Surrogate-model predictions

crystal & space group & case & functional & remark & result \\
\hline
HfZrO4 & Pc & nearest-neighbor pair of an iron atom occupying a hafnium site and aluminum on the hafnium site, an ordered alloy & surrogate HSE06 & shallow levels aren't counted & ε(0/-1) above the valence band maximum 1.17 eV \\
crystalline InGaZnO4, with Ga and Zn ordered in rows & - & F substituting for O paired with the Ta-on-Zn substitution at nearest-neighbour distance & ML-HSE06 & shallow levels aren't counted & position of the +4/+3 level above the VBM 2.08 eV \\
cubic diamond (C) & - & extra, interstitial Co atom beside Ge replacing a C atom & surrogate HSE06 & shallow levels aren't counted & ε(0/-1) − E_V 4.41 eV \\
hafnon, HfSiO4 & - & Sc_Si-Be_i pair & ML-HSE06 & shallow levels aren't counted & -1/-3 thermodynamic level (from VBM) 7.06 eV \\
monoclinic HfO2 & P21/c & substitutional Ag on the Hf sublattice next to Ti replacing a Hf atom & surrogate HSE06 & shallow levels aren't counted & transition level above valence band (-1/-2) 1.74 eV \\
zinc-blende SiGe & F-43m & tin on the silicon site next to a V_Si vacancy, an ordered alloy & ML-HSE06 & shallow levels aren't counted & transition level above valence band (-1/-2) 0.78 eV \\
rutile TiO2 & P42/mnm & Cl substituting for O paired with Si substituting for O & estimated HSE06 & shallow levels aren't counted & (+5/+3) level measured from the valence band maximum 2.47 eV \\
α-Al2O3 & - & Cl_O-N_i pair & ML-estimated HSE06 & shallow levels aren't counted & position of the +1/0 level above the VBM 3.01 eV \\
wurtzite BeO & - & F on O's site next to interstitial Cr & ML-predicted HSE06 & shallow levels aren't counted & position of the +2/+1 level above the VBM 4.58 eV \\
rock-salt MgO & - & N on O's site next to P on O's site & surrogate HSE06 & shallow levels aren't counted & thermodynamic charge transition level (-1/-2) from the valence band 3.56 eV \\
beta-Si3N4 & - & nearest-neighbour pair of Na at an interstitial site and substitutional Al on the Si site & surrogate HSE06 & shallow levels aren't counted & transition level above valence band (0/-2) 5.33 eV \\
monoclinic Ga2O3 & - & nearest-neighbor pair of a Ti atom occupying a Ga site and Lu on the Ga site & ML-HSE06 & shallow levels aren't counted & ε(+1/0) referenced to the valence band edge 3.59 eV \\
wurtzite AlN & P63mc & complex of Ga at a N site and Li in place of one Al atom & ML-HSE06 & shallow levels aren't counted & thermodynamic -1/-2 level above the valence band 3.89 eV \\
quartz (SiO2) & P3221 & As_Si-B_Si complex & estimated HSE06 & shallow levels aren't counted & ε(+1/0) referenced to the valence band edge 0.73 eV \\
wurtzite ZnO & - & Ag_Zn-Ba_Zn pair & ML-HSE06 & shallow levels aren't counted & ε(+1/0) referenced to the valence band edge 0.3 eV \\
rutile GeO2 & P42/mnm & Al replacing a Ge atom next to S substituting for O & ML-HSE06 & shallow levels aren't counted & thermodynamic charge transition level (+1/0) from the valence band 1.26 eV \\